Surrogate-model predictions

## C2/c Ta6S(001) on I4/m Ti5Se4(110)
ML-predicted r2SCAN+rVV10 results
work of interfacial separation: 2.49 J/m²

## P-3m1 SnSe2(0001) on F-43m BAs(111)B
ML-predicted r2SCAN+rVV10 results
work of interfacial separation: 0.97 J/m²

## cubic LuS(100) grown on orthorhombic SrNbO₃(010)
ML-predicted r2SCAN+rVV10 results
work of interfacial separation: 1.64 J/m²

## tetragonal Hf₂Si(001) grown on cubic ZrRu(100)
ML-predicted r2SCAN+rVV10 results
work of interfacial separation: 5.83 J/m²